ML estimates for real and hypothetical materials.

ML-DFT-r2SCAN run on Ba2 C1 (Pnma, #62), (011)-oriented surface finished: oxygen adsorption energy calculated with the r²SCAN functional = -2.2 eV
ML-r²SCAN+rVV10 run on bilayer MoCTiH3O3 (remark: this method failed a lab check) finished: separation energy per unit area = 0.43 J m-2
ML-HSE06+SOC run on AlGaAs (81.25% Al)–GaAsP (62.5% P) heterointerface (substrate: InP(001)) (remark: this method failed a lab check) finished: VBO (Al0.8125Ga0.1875As relative to GaAs0.375P0.625) = -0.3 eV
ML-DFT-r2SCAN run on Be2 Cu1 Ga1 Te4 (P1, #1), (01-1)-oriented surface finished: E_vac − E_VBM = 5.1 eV
ML-DFT-r2SCAN run on Sc2SbTe (P63/mmc), (0001) surface finished: surface formation energy = 1.0 J m-2
ML-DFT-r2SCAN run on Sc2GaCu9Hg3Pd (Fm-3m) finished: plasma energy ħω_p = 4.2 eV
ML-HSE06+SOC run on HgCdTe (68.75% Hg)–HgCdTe (62.5% Hg) heterointerface (substrate: Zn0.125Cd0.875Te(001)) (remark: this method failed a lab check) finished: CBO (Hg0.625Cd0.375Te relative to Hg0.6875Cd0.3125Te) = 0.1 eV
ML-RPBE run on Ag5 Be3 Si2 (R-3m, #166), (11-20)-oriented surface finished: ΔE_H (RPBE) = 0.0 eV
ML-DFT-r2SCAN run on Hf26Ta2Cr4Dy19N13 (P4/mmm) finished: compression modulus = 115 GPa
ML-DFT-HSE06 run on Pd1 Rb2 Se2 (Immm, #71) finished: estimated band gap = 1.8 eV
ML-r²SCAN+rVV10 run on Cl8 Mg1 Sr3 (I4/mmm, #139) finished: average electron effective mass = 0.5 m₀
ML-r²SCAN+rVV10 with HSE06 band edges run on vanadium (110)/Ca-terminated calcium stannate (010) interface finished: Schottky barrier Φn = -0.1 eV